A fitted model's guesses for known or invented materials.

- Ag1 Cl4 Nd1 (C2/c): ML-HSE06 electronic permittivity 3.5
- melt-quenched amorphous YGeOx (Y:Ge = 67:33): ML-r²SCAN (remark: a learned potential made the glass) static dielectric constant 15
- Fm-3m Ag(111) on Cmcm NbB(001): ML-r²SCAN+rVV10 (remark: this method failed a lab check) work of separation 2.4 J/m²
- Al3Tc on amorphous ZrO2: ML-r²SCAN (remark: a learned potential made the glass) unrelaxed work of separation 2.0 J/m²
- F6 Hf1 Mn1 (Fm3̄m): ML-r²SCAN+U estimated band gap 5.1 eV
- Li2HgGeTe4 (I-42m), (001) surface: ML-r²SCAN+rVV10 surface energy 0.4 J/m2
- Ac8 Ge4 Pb3 Sn1 (R3m), (011̄2)-oriented surface: ML-r²SCAN+rVV10 surface energy 0.9 J/m2
- ZrO₂(100) (polar orthorhombic hafnia structure)/Al(111) interface: ML-r²SCAN+rVV10 (remark: this method failed a lab check) work of separation 1.3 J/m²